- Al₃Zn₄Ga₃PtAu in Pmm2: ML-r2SCAN predicted energy band gap 0.00 eV
- AlAs/AlAs0.875Sb0.125 on AlP0.875Sb0.125(110): ML-HSE06 with spin–orbit coupling (remark: this method failed a lab check) valence band offset E_v(AlAs) − E_v(AlAs₀.₈₇₅Sb₀.₁₂₅) -0.31 eV
- C₁₆H₁₄Br₂P₂O₂ in P2₁/c: ML-r2SCAN+rVV10 hole effective mass m_h* 5.8 m0
- Sc₅Si₃/Si(111) stack, with Mg segregated at the interface: ML-r2SCAN interfacial energy σ 0.63 J m-2
- Al(111) in contact with B-terminated MgB₂(0001) (aluminium diboride structure): ML-r2SCAN+rVV10 (remark: this method failed a lab check) work of separation 3.71 J m-2
- amorphous Si86Ca14 oxynitride with 39% N: ML-r2SCAN+rVV10 (remark: a learned potential made the glass) Young's modulus E 122 GPa
- (001)-oriented Al₃In₂Si₃S₁₂ surface in P2₁/m: ML-r2SCAN surface energy per unit area 0.04 J m-2
- LiBaYS₃ in Cmcm: ML-r2SCAN+rVV10 isotopically pure average lattice thermal conductivity at 300 K (r2SCAN, BTE) 3.20 W/mK
- amorphous SiO2/HfO2 with an oxide layer of 75% Pb and 25% V: ML-r2SCAN (remark: a learned potential made the glass; this method failed a lab check; the HfO2 is largely crystalline) gate threshold voltage shift -0.756 V
- cubic ZrIr₃(111)/cubic CdF₂(110): ML-r2SCAN+rVV10 with HSE06 band edges (remark: this method failed a lab check) φ_Bn 0.30 eV
- Y2PtSn6 in Cmmm: ML-r2SCAN formation energy per atom -0.58 eV/atom
- Fd-3m Pd13Te3(100) on F-43m ZnS(110): ML-r2SCAN+rVV10 (remark: this method failed a lab check) work of separation 1.27 J m-2